crystal, symmetry, method, elastic shear modulus [GPa]
Cs2Cu(C2H3O2N3)2·4H2O, "P21/c, #14", ML-DFT-r2SCAN, 7.8
Ga8Pd3P, R-3m, ML-r2SCAN+rVV10, 27.1
CdGeInSb3, "P21, #4", ML-r2SCAN+rVV10, 22.0
Li2CoAlO4, C2/m, ML-r2SCAN+U, 114
CsNaO4Rh2, "P63/mmc, #194", ML-DFT-r2SCAN, 55
La3Ir8Sn, C2/c, ML-DFT-r2SCAN, 63
H6Li3Nb3O14Sn, "P-1, #2", ML-r2SCAN+U, 30.1
CaPO3F·2H2O, "P-1, #2", ML-r2SCAN+rVV10, 20.6
AgGa5Ru4, "P4/mmm, #123", ML-DFT-r2SCAN, 76
MnC4HS4Se3·2H2O, "P21/c, #14", ML-r2SCAN+rVV10, 7.3
BaW31, "Fm-3m, #225", ML-DFT-r2SCAN, 145
Al13Cu3Pd10Zr13, "P1, #1", ML-DFT-r2SCAN, 63
PdZn4Zr, "P6/mmm, #191", ML-DFT-r2SCAN, 56
Au3FeZr4, "Pm-3m, #221", ML-DFT-r2SCAN, 31.1
BaCu4Si2, "Cmmm, #65", ML-DFT-r2SCAN, 39.7
C14H18Ag2Br4Si2, "P21/c, #14", ML-r2SCAN+rVV10, 5.2